Estimates for ideal, clean interfaces

Si3N4(10-10) [P31c] deposited on BiO2(100) [C2/c] by ML-estimated r2SCAN+rVV10 → ideal work of separation (W_sep) 1.9 J m-2
P63/mmc Ti2GaC(0001) on Pm-3m PrHg(110) by ML-estimated r2SCAN+rVV10 → ideal work of separation (W_sep) 2.73 J m-2
LaNi2(111) [Fd-3m] deposited on NaI(100) [Fm-3m] by ML-estimated r2SCAN+rVV10 (remark: this method failed a lab check: work of separation) → ideal work of separation (W_sep) 0.51 J m-2
HfGe2(010) [Cmcm] deposited on FeSi2(110) [Cmce] by ML-estimated r2SCAN+rVV10 (remark: this method failed a lab check: work of separation) → ideal work of separation (W_sep) 2.76 J m-2
ZrGe2(010) [Cmcm] deposited on Y2BiO2(001) [I4/mmm] by ML-estimated r2SCAN+rVV10 → ideal work of separation (W_sep) 3.38 J m-2
MnPt(110) [P4/mmm] deposited on AgInS2(110) [I-42d] by ML-estimated r2SCAN+rVV10 (remark: this method failed a lab check: work of separation) → ideal work of separation (W_sep) 1.66 J m-2
Amm2 BaTiO3(100) on P63/mmc InGaO3(0001) by ML-estimated r2SCAN+rVV10 → ideal work of separation (W_sep) 1.21 J m-2
NbN(10-10) [P-6m2] deposited on VB(010) [Cmcm] by ML-estimated r2SCAN+rVV10 → ideal work of separation (W_sep) 5.39 J m-2
CoPt(001) [P4/mmm] deposited on CdSe(100) [F-43m] by ML-estimated r2SCAN+rVV10 (remark: this method failed a lab check: work of separation) → ideal work of separation (W_sep) 2.24 J m-2
YZn(110) [Pm-3m] deposited on TiAl3(112) [I4/mmm] by ML-estimated r2SCAN+rVV10 → ideal work of separation (W_sep) 2.64 J m-2
Fm-3m Co(111) on Pnma Co2Si(101) by ML-estimated r2SCAN+rVV10 → ideal work of separation (W_sep) 4.56 J m-2
PtCoO2(11-20) [R-3m] deposited on RbHoSe2(10-14) [R-3m] by ML-estimated r2SCAN+rVV10 (remark: this method failed a lab check: work of separation) → ideal work of separation (W_sep) 1.19 J m-2
BaB2Se6(001) [Cmce] deposited on NaYS2(0001) [R-3m] by ML-estimated r2SCAN+rVV10 → ideal work of separation (W_sep) 0.28 J m-2
Cu(001) on top of antifluorite-structured Na2O(111) by ML-estimated r2SCAN+rVV10 (remark: this method failed a lab check: a work of adhesion's change between two substrates) → separation work 0.57 J m-2
ThRh3(100) [Pm-3m] deposited on CsBr(100) [Pm-3m] by ML-estimated r2SCAN+rVV10 (remark: this method failed a lab check: work of separation) → ideal work of separation (W_sep) 1.08 J m-2
SrHCl(001) [P4/nmm] deposited on BiSe2(100) [C2/m] by ML-estimated r2SCAN+rVV10 → ideal work of separation (W_sep) 0.38 J m-2